Q: What does ML-DFT-r2SCAN give for Y$_2$Cu$_2$Si$_3$ (Cmcm, orthorhombic)?
A: The g(E$_F$) is 0.201 per eV per atom.

Q: What does ML-DFT-r2SCAN give for Na$_5$PaO$_5$ (C2/m, monoclinic) (at 300 K)?
A: The lattice thermal conductivity κ$_l$ in the c direction is 4.3 W/m·K.